# Approximate values from a learned model

LaZn11Al in C2/m was studied in ML-r2SCAN, where its Drude plasma energy ħΩ_p equals 5.3 eV.
The (11-20) facet of LaHBr2 in R3m was studied in ML-RPBE, where its oxygen adsorption energy calculated with the RPBE functional equals 1.1 eV.
a-Ge0.49W0.18Zn0.17Ga0.16O1.93 was studied in ML-r2SCAN+rVV10 (remark: a learned potential made the glass), where its dens. equals 4.8 g cm⁻³.
La2Pt4Ga3Si in P-4m2 was studied in ML-r2SCAN, where its predicted E_gap equals 0.0 eV.
Y2Ir4CuSi3 in P-4m2 was studied in ML-r2SCAN, where its predicted E_gap equals 0.0 eV.
Within ML-r2SCAN+rVV10 with HSE06 band edges, an As(01-12) contact to ML GeSe (remark: this method failed a lab check) is found to have an n-type Schottky barrier of 1.2 eV.
ScMoN3 in R3c was studied in ML-r2SCAN, where its hole mass equals 1.7 m_e.
a-Te0.64Ti0.36O2 was studied in ML-r2SCAN (remark: a learned potential made the glass), where its predicted band gap including tail states equals 2.4 eV.
Within ML-HSE06, Na2Mg(SeO4)2·2H2O in P-1 is found to have a predicted E_gap of 5.9 eV.
Within ML-HSE06, a-Ge0.06Si0.15S0.79 (remark: a learned potential made the glass) is found to have a predicted band gap E_g excluding band-tail states of 3.4 eV.
Within ML-r2SCAN+rVV10, SbS2 in I4/mmm is found to have an average linear thermal expansivity at room temperature of 23 ×10⁻⁶ K⁻¹.
Within ML-HSE06, CaFe4O6 in Cmcm is found to have an ε_inf of 5.7.
The (112) surface of InSnBi2 in P-4m2 was studied in ML-PBEsol, where its vacuum work function equals 4.1 eV.
Within ML-r2SCAN, the Ag–Ga exchange defect in AgGa2Al2 in R-3m (charge: 0) is found to have a defect formation energy E_form of a closely spaced antisite pair of 0.1 eV.
Within ML-r2SCAN, BeSe2O5 in Pbcn is found to have a hole mass of 1.5 m_e.
BaMgTaN3 in Cmcm was studied in ML-r2SCAN+rVV10, without spin-orbit coupling, averaged at 300 K, over all directions, where its avg. m_h* equals 0.9 m_e.
Within ML-GW (G0W0 from r2SCAN), Mg2ScWO6 in P1 is found to have a predicted E_gap of 1.7 eV.
Within ML-r2SCAN+rVV10, Pnma SrSnO3(010) on P6_3/mmc WSe2(0001) (remark: this method failed a lab check) is found to have an ideal work of separation of 0.5 J m⁻².
Hf3O7 in P2_1 was studied in ML-r2SCAN+U, where its hole mass equals 4 m_e.
The (11-20) facet of LaPd5 in P6/mmm was studied in ML-LDA, where its vacuum work function equals 4.6 eV.
amorphous Fe28Ni52Hf20 was studied in ML-r2SCAN (remark: a learned potential made the glass), where its dens. equals 10.5 g cm⁻³.
a-Si–B–C–N (8 at.% Si, 40 at.% B, 37 at.% C and 15 at.% N, ρ = 2.803 g/cm³) was studied in ML-r2SCAN+rVV10 (remark: a learned potential made the glass), where its elastic modulus (E) equals 359 GPa.
C6N4S2Cl2 in P2_1/c was studied in ML-r2SCAN+rVV10, where its hole mass equals 4 m_e.
The (111) facet of YLaAu3 in Cmcm was studied in ML-r2SCAN, where its surface energy per unit area equals 0.9 J m⁻².